* Ba3Hf2Cd2CuF20 [P-1]: ML-r2SCAN meta-GGA vibrational contribution to the free energy at 600 K -118 meV per atom
* Zr2Sc2AlGe2Ir [P63/mmc, No. 194]: ML-r2SCAN meta-GGA vibrational contribution to the free energy at 600 K -146 meV per atom
* CaPF5 [Pbcm, No. 57]: ML-r2SCAN meta-GGA vibrational contribution to the free energy at 600 K -85 meV per atom
* SbPSeO6 [P312, No. 149]: ML-r2SCAN meta-GGA vibrational contribution to the free energy at 600 K -23 meV per atom
* Sc6PbO10 [Cmc21, No. 36]: ML-r2SCAN meta-GGA vibrational contribution to the free energy at 600 K -46 meV per atom
* Na2MgH4 [I4/mmm, No. 139]: ML-r2SCAN+rVV10 vibrational contribution to the free energy at 600 K 18 meV per atom
* Zr6GaSiPC3 [P63/mmc]: ML-r2SCAN meta-GGA vibrational contribution to the free energy at 600 K -84 meV per atom
* Ca4CdF10 [I41/acd]: ML-r2SCAN meta-GGA vibrational contribution to the free energy at 600 K -89 meV per atom
* Sr2Fe2O5 [C2/c, No. 15]: ML-r2SCAN+U vibrational contribution to the free energy at 600 K -76 meV per atom
* GdPaZr6O16 [Cmc21, No. 36]: ML-r2SCAN+rVV10 vibrational contribution to the free energy at 600 K -46 meV per atom
* C10H14B2Cl4WN2O4 [P-1, No. 2]: ML-r2SCAN+rVV10 vibrational contribution to the free energy at 600 K 116 meV per atom
* Ra4Sb6O19 [I23]: ML-r2SCAN meta-GGA vibrational contribution to the free energy at 600 K -58 meV per atom
* Y3MgS [Pm-3m, No. 221]: ML-r2SCAN meta-GGA vibrational contribution to the free energy at 600 K -167 meV per atom
* GaBi2O4I [P-1, No. 2]: ML-r2SCAN meta-GGA vibrational contribution to the free energy at 600 K -117 meV per atom
* Na2Zn2Si4O11 [P-1, No. 2]: ML-r2SCAN meta-GGA vibrational contribution to the free energy at 600 K -19 meV per atom
* K2AgIrBr6 [P-3m1, No. 164]: ML-r2SCAN+rVV10 vibrational contribution to the free energy at 600 K -241 meV per atom
* Ni4FeO5 [I4/m]: ML-r2SCAN meta-GGA vibrational contribution to the free energy at 600 K -52 meV per atom
* Cs2PbCl6 [Fm-3m, No. 225]: ML-r2SCAN+rVV10 vibrational contribution to the free energy at 600 K -221 meV per atom
* Zr4Pt9Au3 [P1, No. 1]: ML-r2SCAN meta-GGA vibrational contribution to the free energy at 600 K -211 meV per atom
* Sc2AlSi2Pt [Pnma, No. 62]: ML-r2SCAN meta-GGA vibrational contribution to the free energy at 600 K -107 meV per atom
* La2TbTiGa2O9 [P2, No. 3]: ML-r2SCAN+U vibrational contribution to the free energy at 600 K -60 meV per atom
* AgGa2AsSe6 [P21, No. 4]: ML-r2SCAN+rVV10 vibrational contribution to the free energy at 600 K -196 meV per atom
* Rb3Na2IrO6 [P-1, No. 2]: ML-r2SCAN+U vibrational contribution to the free energy at 600 K -112 meV per atom
* BaN10 [Cmc21, No. 36]: ML-r2SCAN meta-GGA vibrational contribution to the free energy at 600 K -9 meV per atom